Estimated by a model fitted to DFT

With ML-r2SCAN, we obtain for Co-site Cd with an adjacent Co vacancy in Co [P63/mmc] (hcp) a migration barrier of 0.96 eV. Calculations on W(Ni) diffusing via V(Ni) in orthorhombic NiSi with surrogate r2SCAN yield an activation energy for migration of 2.54 eV. With estimated r2SCAN, we obtain for Re_N bound to a nearest-neighbour N vacancy in ZrN (rock-salt) a kinetic barrier to long-range diffusion of 3.99 eV. With surrogate HSE06, we obtain for Te(C) diffusing via V(C) in charge state +2 in C (diamond-cubic) a kinetic barrier to long-range diffusion of 10.46 eV. With ML-estimated r2SCAN, we obtain for Ta on Si moving with a neighbouring V_Si, q = +2 in 4H-SiC an activation energy for migration of 5.35 eV. Calculations on C_P with a neighbouring V_P carrying total charge 0 in GaP (zinc-blende) with ML-r2SCAN yield a migration barrier of 2.62 eV. Calculations on interstitial C [-2] in GeO2 (rutile) with ML-estimated HSE06 yield a migration barrier of 1.76 eV. Calculations on Nb(i) [+5] in LiTaO3 [R3c] (rhombohedral) with surrogate r2SCAN yield a hopping barrier for long-range diffusion of 3.92 eV.